Learned estimates of DFT results (not first-principles results)

1. amorphous SiO2/HfO2 interface modified by an oxide layer of 75 at.% Ga and 25 at.% Rb on a cation basis: ML-r2SCAN (remark: a learned potential made the glass; this method failed a lab check; the HfO2 is largely crystalline) threshold shift -0.564 V
2. amorphous SiO2/HfO2 interface modified by an oxide layer of 75 at.% In and 25 at.% Ta on a cation basis: ML-r2SCAN (remark: a learned potential made the glass; this method failed a lab check; the HfO2 is largely crystalline) threshold shift -0.116 V